We used a machine-learned model to estimate what the named method would give for every value below; these are not calculations or measurements. Some random noise has been added.

For the Ag_Ge substitutional defect next to C substituting for Ge in SiGe, ordered as zinc blende (the real alloy is random), the ML-predicted HSE06 binding energy (cost of moving the two defects far apart, all species neutral) is 0.0 eV.
The table lists the ML-predicted HSE06 incremental interstitial binding energy for one Al atom in an interstitial position bound to a cluster of four Bi substituted next to a vacancy in Si (Fd-3m) (remark: all defects neutral) as 1.4 eV.
For the nearest-neighbour configuration of an extra Pd atom between lattice sites and one S atom in an interstitial position in silicon, the neutral complex binding energy expected from ML-predicted HSE06 is about 0.9 eV.
ML-predicted HSE06 predicts the full dissociation energy (cost of separating the cluster into a vacancy and individual dopants, all neutral) for a monovacancy with one Ga and two B substituted in its first shell in Ge to be 0.9 eV.
Question: For substitutional Mo on the Si site next to Mn at a site normally held by Si in silicon, what is the pair dissociation energy (energy needed to split the neutral pair into isolated neutral defects) in ML-predicted HSE06? Answer: 1.8 eV.
Going by ML-predicted HSE06, the binding energy (neutral pair relative to its separate neutral parts, positive if bound) for Br at a site normally held by Ge paired with an extra Zn atom between lattice sites at nearest-neighbour distance in germanium should be 2.7 eV.
Turning to substitutional As on the Ge site and the Sc_i defect in adjacent positions in the SiGe (F-43m) lattice, the ML-predicted HSE06 pair binding energy (energy of the isolated neutral defects minus that of the neutral pair) amounts to 0.5 eV.
We report the ML-predicted HSE06 complex binding energy (sum of the two neutral formation energies minus that of the neutral pair) for the Nb_i defect directly beside Te substituting for Ge in Ge as about 0.7 eV.
